(01-15) BaBi<sub>2</sub>Sn<sub>2</sub>Sb<sub>2</sub> surface in R-3m | ML-r2SCAN | surface energy per unit area 0.38 J/m2
fcc Au, dilute limit of Ta doping | ML-r2SCAN | heat of solution with respect to the pure elemental solute 0.41 eV